{"compound": "triclinic Hf2Ca3Sr3Ge4O18(010)", "space_group": "P1", "method": "ML-r2SCAN", "surface energy σ [J/m^2]": 1.23}